Estimates for ideal, clean interfaces

## NaCl-type ThGe(100)/hexagonal V2AlC(10-10) stack
ML-predicted r2SCAN+rVV10 results
separation work: 1.76 J/m²

## Na(110) deposited on ZnAl2O4(001)
ML-predicted r2SCAN+rVV10 results
remark: this method failed a lab check: a work of adhesion's change between two substrates
ideal work of separation (W_sep): 1.14 J/m²

## cubic Cu3Au(100)/monoclinic Hf2Te(001) stack
ML-predicted r2SCAN+rVV10 results
separation work: 1.85 J/m²

## orthorhombic Li2PdO2(001)/orthorhombic Ag2SO4(111) stack
ML-predicted r2SCAN+rVV10 results
separation work: 0.86 J/m²

## NaTl-type LiGa(100)/half-Heusler DyNiSb(100) stack
ML-predicted r2SCAN+rVV10 results
remark: this method failed a lab check: work of separation
separation work: 1.96 J/m²

## cubic AuZn(110)/cubic BP(100) stack
ML-predicted r2SCAN+rVV10 results
remark: this method failed a lab check: work of separation
separation work: 2.07 J/m²

## Tl(0001) deposited on GaN(10−10)
ML-predicted r2SCAN+rVV10 results
remark: this method failed its lab check
ideal work of separation (W_sep): 0.85 J/m²

## Fm-3m YH2(111) on P63/mmc Ti3Al(10-10)
ML-predicted r2SCAN+rVV10 results
separation work: 2.19 J/m²

## CsCl-type NdHg(110)/orthorhombic Nb2C(201) stack
ML-predicted r2SCAN+rVV10 results
separation work: 2.71 J/m²

## Cd(0001) deposited on CaO(001)
ML-predicted r2SCAN+rVV10 results
remark: this method failed a lab check: a work of adhesion's change between two substrates
ideal work of separation (W_sep): 0.63 J/m²

## orthorhombic Mo2C(010)/β-Ta2N(0001) stack
ML-predicted r2SCAN+rVV10 results
separation work: 5.6 J/m²

## TiSi2(010) [Cmcm]/antifluorite Ir2P(100) stack
ML-predicted r2SCAN+rVV10 results
separation work: 5.52 J/m²